- Ti2PdSb2 [No. 194]: ML-r2SCAN meta-GGA longitudinal sound velocity 4.4 km s⁻¹
- Ti2TaN2 [C2/m]: ML-r2SCAN meta-GGA longitudinal sound velocity 7.0 km s⁻¹